Rough figures, taken from calculations and perturbed at random

SiC, 0 state of Zn in interstitial configuration, 4H; approximate HSE06; long-range migration barrier (within the (0 0 1) plane): 1.35 eV
Hf0.5Zr0.5O2 in hafnia's polar orthorhombic form, with Hf and Zr in alternate (001) planes, Mg in place of one Hf atom beside substitutional La on the Hf sublattice; approximate HSE06; transition level for 0/-1 relative to the VBM: 1.11 eV
monoclinic HfO2, Zr on Hf's site next to a vacancy of Hf; approximate HSE06 (remark: Zr_Hf–v_Hf(-4) may not be converged; v_Hf(-4) may not be converged); equilibrium binding energy at mid-gap: -0.03 eV
β-Si3N4, B on Si's site next to O on N's site; approximate HSE06 (remark: the host may rearrange around O_N(0)); neutral binding energy: 5.18 eV
bulk hexagonal BN, B on N's site next to a vacancy of N; approximate HSE06 (remark: B_N–v_N(-1) has rearranged away from the named sites); transition level above valence band (0/-1): 3.7 eV
theta-Al2O3 in C2/m, F atom occupying an O site paired with a missing Al atom; approximate HSE06; complex binding energy, F_O(+1) + v_Al(-1) → F_O–v_Al(0): 1.04 eV
zinc-blende GaAs in F-43m, Mg on Ga's site next to O on As's site; approximate HSE06 (remark: the host may rearrange around O_As(-1)); binding energy of the pair in charge state -2: 0.79 eV
wurtzite AlN, interstitial La atoms in charge state +3; approximate r2SCAN (remark: In r2SCAN a form with the displaced host atom further from the guest, or the host further rearranged, lies up to 1.0 eV below the lowest compact form); activation energy for migration (within the (0 0 1) plane): 1.48 eV
α-GaN, Al-on-Ga substitution and the N interstitial on neighbouring sites; approximate HSE06; fixed-charge binding energy (q = +2): -0.2 eV
ZnTe in F-43m, Cl occupying one Te site in the first coordination shell of a single N atom replacing Te; approximate HSE06; binding energy (positive if they attract) (Cl_Te(+1) + N_Te(-1) → Cl_Te–N_Te(0)): 0.79 eV
β-Ga2O3, Cl-on-O substitution next to the Mg_Ga substitutional defect; approximate HSE06; binding energy when E_F lies at mid-gap: 0.83 eV
rutile SnO2, Al_Sn-N_O complex; approximate HSE06 (remark: Al_Sn–N_O(+3) has rearranged away from the named sites); energy of the +4/+3 transition above the valence band top: 1.33 eV
bulk 2H-MoS2, V_S vacancy beside F substituting for S; approximate HSE06 (remark: at or just beyond a band edge in HSE06); ε(-1/-2) − E_V: 1.57 eV
cubic In2O3, C_O-V_O complex; approximate HSE06 (remark: the host may rearrange around C_O–v_O(+4)); pair binding energy at total charge +4: 0.07 eV
Ag, Zr_Ag-V_Ag pair, fcc; approximate r2SCAN; migration barrier (in all three dimensions): 1.02 eV
monoclinic ZrO2, Y replacing a Zr atom beside substitutional Mg on the Zr sublattice; approximate HSE06 (remark: the host may rearrange around Mg_Zr(+1)); binding energy (attraction positive) for Mg_Zr(+1) + Y_Zr(-1) → Mg_Zr–Y_Zr(0): 0.84 eV